Q: What does ML-RPBE give for the (0001) surface of Ga2Te3 (space group R-3m)?
A: The H adsorption energy (RPBE) is 0.5 eV.

Q: What does ML-r²SCAN+rVV10 and HSE06 give for C4H12N2O9SU (space group C2/m)?
A: The electronic contribution to the dielectric constant is 2.7.

Task: estimate the ML-r2SCAN result for Pt1 Rh1 Sn4 (space group P4/mmm).
Answer: estimated band gap 0.0 eV

Task: estimate the ML-r²SCAN+rVV10 result for glassy Te74Se18Zn8 (remark: a learned potential made the glass).
Answer: formation energy per atom 0.0 eV/atom

Task: estimate the ML-r2SCAN result for the Co2 In1 Y6(0 1 1) surface (space group Immm).
Answer: E_vac − EF 3.4 eV

Task: estimate the ML-r²SCAN+U result for Pu3Ta24Mn9O44 (space group P-3m1).
Answer: estimated band gap 0.4 eV

Task: estimate the ML-r2SCAN result for Al1 Au1 Cu1 Zn1 (space group F-43m).
Answer: ħω_p 8.4 eV

Q: What does ML-r²SCAN+rVV10 give for Te4 Th1 Tl4 (space group C2/m)?
A: The conduction-band effective mass is 0.7 mₑ.